Y2RhPt [P3m1]; ML-r2SCAN; mean interband ε2 from 800 to 2500 nm 27.7
CuPb6N2H4SBr [Ima2]; ML-r2SCAN+rVV10; Poisson ratio 0.313
Sr3Al11 [Immm]; ML-r2SCAN; interband ε2 (0.75 eV) 54
AgRhS2 [C2/c]; ML-HSE06; refractive index 3.32
Mg3NbN3F [R3m]; ML-r2SCAN; resistivity times mean free path 29.6 ×10⁻¹⁶ Ω m²
Mn2FeCo8AuN2 [Cmcm]; ML-r2SCAN; unscreened plasma energy of free electrons 3.03 eV
CaRh2Cu3 [P6/mmm]; ML-r2SCAN; hydrostatic bulk modulus 128 GPa
HfSnS3 [Pnma], In replacing Sn (In_Sn), under the most favorable growth conditions for the defect; ML-r2SCAN+rVV10 with HSE06 band edges (remark: further charges may be stable); formation energy with Fermi level at valence band top (charge -1) 1.63 eV
rhombohedral MoS2(0001) with a B2 YAg(110) overlayer; ML-r2SCAN+rVV10 with HSE06 band edges (remark: this method failed a lab check); hole barrier 0.90 eV
Co2Zn [C2/m], neutral Zn-site vacancy (V_Zn); ML-r2SCAN; change of the net moment by a vacancy 1.158 μB
MgVGe2O7 [C2]; ML-r2SCAN+U; mean sound speed 4.17 km/s
titanium(IV) nitride [Pnma]; ML-r2SCAN; elastic constant (C33) 427 GPa